ML-r²SCAN+rVV10 predicts that a Cu<sub>3</sub>Au(111)/IrO<sub>2</sub>(101) stack (remark: this method failed a lab check) has a work of interfacial separation per unit area of 2.12 J m⁻².
ML-r²SCAN+rVV10 with HSE06 band edges gives a film of F-43m ZnTe(110) on P-3m1 MgCl<sub>2</sub>(0001) a VBO (ZnTe relative to MgCl<sub>2</sub>) of 3.55 eV.